Estimated by a model fitted to DFT

When hexagonal ThNi2 (10-11)/hexagonal Mg (10-10) is calculated with ML-estimated r²SCAN+rVV10, the interfacial work of separation is 2.09 J m⁻².
We ran ML-estimated r²SCAN+rVV10 on cubic TaC (100)/trigonal CaMg2Sb2 (10-11) (remark: this method failed a lab check: work of separation) and found that its interfacial work of separation is 0.81 J m⁻².
When cubic Cs2PtCl6 (100)/monoclinic BiVO4 (010) is calculated with ML-estimated r²SCAN+rVV10, the interfacial work of separation is 0.22 J m⁻².
We ran ML-estimated r²SCAN+rVV10 on Fm-3m VH2(111) on F-43m ZnS(110) (remark: this method failed a lab check: work of separation) and found that its interfacial work of separation is 0.69 J m⁻².
When hexagonal Ru (10-10)/rhombohedral Fe2O3 (01-12) is calculated with ML-estimated r²SCAN+rVV10 (remark: this method failed a lab check: work of separation), the interfacial work of separation is 2.05 J m⁻².
We ran ML-estimated r²SCAN+rVV10 on the Ca (001)–NiSi (111) interface (remark: this method has passed no lab check, and failed one on pairs that react) and found that its interfacial work of separation is 2.35 J m⁻².
We ran ML-estimated r²SCAN+rVV10 on P63/mmc TaS2(0001) on Pnma PdSi(101) and found that its interfacial work of separation is 1.17 J m⁻².
When cubic LaPb3 (110)/W (100) (Im-3m) is calculated with ML-estimated r²SCAN+rVV10, the interfacial work of separation is 2.81 J m⁻².
When Pm-3m SrHg(111) on P-3m1 PtTe2(0001) is calculated with ML-estimated r²SCAN+rVV10, the interfacial work of separation is 1.15 J m⁻².
We ran ML-estimated r²SCAN+rVV10 on Fm-3m Co2FeAl(111) on I4/mmm Sr2ZnN2(110) (remark: this method failed a lab check: work of separation) and found that its interfacial work of separation is 2.34 J m⁻².
When cubic Ir2P (100)/orthorhombic HfSi (001) is calculated with ML-estimated r²SCAN+rVV10, the interfacial work of separation is 5.11 J m⁻².
We ran ML-estimated r²SCAN+rVV10 on orthorhombic Cu3Al (100)/hexagonal Ti2AlN (0001) and found that its interfacial work of separation is 4.3 J m⁻².
When cubic BeTe (110)/orthorhombic NdScO3 (100) is calculated with ML-estimated r²SCAN+rVV10, the interfacial work of separation is 1.69 J m⁻².
When orthorhombic V2B3 (010)/cubic InAs (110) is calculated with ML-estimated r²SCAN+rVV10 (remark: this method failed a lab check: work of separation), the interfacial work of separation is 2.65 J m⁻².
When P3221 SiO2(10-10) on Pm-3m TlBr(110) is calculated with ML-estimated r²SCAN+rVV10, the interfacial work of separation is 1.46 J m⁻².
When orthorhombic IrSi (011)/hexagonal NdGa2 (0001) is calculated with ML-estimated r²SCAN+rVV10, the interfacial work of separation is 3.14 J m⁻².
When P63/mcm Hf5Si3(10-10) on Fd-3m LaRu2(100) is calculated with ML-estimated r²SCAN+rVV10, the interfacial work of separation is 3.73 J m⁻².
We ran ML-estimated r²SCAN+rVV10 on tetragonal IrO2 (101)/cubic Ta (111) and found that its interfacial work of separation is 5.81 J m⁻².
We ran ML-estimated r²SCAN+rVV10 on tetragonal CoPt (001)/rhombohedral Ti2O3 (0001) and found that its interfacial work of separation is 2.58 J m⁻².
We ran ML-estimated r²SCAN+rVV10 on cubic ZnSe (110)/rhombohedral RbHoO2 (10-11) and found that its interfacial work of separation is 0.74 J m⁻².
When cubic Cu15Si4 (100)/tetragonal NbAs (001) is calculated with ML-estimated r²SCAN+rVV10, the interfacial work of separation is 3.86 J m⁻².
We ran ML-estimated r²SCAN+rVV10 on Cmcm Nb2B3(010) on P63/m PrBr3(11-20) (remark: this method failed a lab check: work of separation) and found that its interfacial work of separation is 0.86 J m⁻².
When I4/mmm MoSi2(001) on Fd-3m Ge(110) is calculated with ML-estimated r²SCAN+rVV10 (remark: this method failed a lab check: work of separation), the interfacial work of separation is 1.94 J m⁻².
When Fm-3m CeO2(110) on C2/m Al2O3(100) is calculated with ML-estimated r²SCAN+rVV10, the interfacial work of separation is 1.13 J m⁻².